Estimated by a model fitted to DFT

| Compound | Symmetry | Case | Theory | Binding energy of the neutral pair [eV] |
|---|---|---|---|---|
| HfO2 | Pca21 | Ag on Hf's site next to interstitial Be | estimated HSE06 | 7.7 |